Estimated by a model fitted to DFT

Calculations on Ta₂Ni (211) grown on LaCuOSe (100) with surrogate r²SCAN+rVV10 (remark: this method failed a lab check: work of separation) yield a work of separation (WoS) of 2.4 J m-2.
With surrogate r²SCAN+rVV10, we obtain for Pd₂₀Te₇ (011̄2) grown on Si (100) (remark: this method failed a lab check: work of separation) a work of separation (WoS) of 2.5 J m-2.